All values below are estimates from a machine-learned model of what the named method would give, not calculations or measurements. Some random noise has been added.

For the TiN(001)-on-baddeleyite-type HfO2(111) interface carrying 0.38 ML of S (remark: not checked against measurements), the ML-r2SCAN relaxed interfacial work of separation is 0.1 J/m2.
For Ge (Fd-3m) containing Ag at an interstitial site attached to a monovacancy with one Mg substituted in its first shell (remark: all defects neutral), ML-HSE06 gives the interstitial trapping energy as about 2.40 eV.
The ML-HSE06 data give the binding energy (neutral pair relative to its separate neutral parts, positive if bound) for the C interstitial as a nearest neighbour of one Ti atom in an interstitial position in GeO2 (P3121) as about 1.3 eV.
Note on W(110) deposited over a sheet density of 1.4e15 F atoms per cm² on rock salt-type HfC(001) (remark: this method has passed no lab check, and failed one on pairs that react): relaxed film-substrate work of separation with ML-r2SCAN+rVV10 is 1.2 J/m².
Using ML-r2SCAN+rVV10, we find that the impurity-modified work of separation for a film of In(101) on C49-type ZrSi2(001) with 0.55 ML of B at the interface (remark: this method has passed no lab check, and failed one on pairs that react) is 1.08 J/m2.
This section concerns the Cl interstitial and substitutional vanadium on the Ge site side by side in quartz-type GeO2 (remark: all defects neutral), whose defect-defect binding energy in ML-HSE06 is about 4.4 eV.
Note that the ML-r2SCAN segregation energy (dopant energy at the best interface site minus that inside the semiconductor) for interstitial Co at the interface between Yb3Ge5 and Si(111) (remark: an idealized interface) is about -1.1 eV.
Applied to ZnTe (F-43m) with the Sc_Zn substitutional defect sitting right next to the Ti_Zn substitutional defect, ML-HSE06 gives the pair binding energy (energy of the isolated neutral defects minus that of the neutral pair) as 0.51 eV.
Applied to the nearest-neighbour configuration of the Cu_i defect and one Na atom in an interstitial position in β-Ga2O3, ML-HSE06 gives the complex binding energy (sum of the two neutral formation energies minus that of the neutral pair) as 0.7 eV.
For the N_Ge substitutional defect at the Ge(111) face beneath a layer of Ru2Si (Co2Si type) (remark: an idealized interface), the segregation energy (best interface site versus semiconductor bulk, negative values favour pile-up) at the ML-r2SCAN level of theory is -2.2 eV.
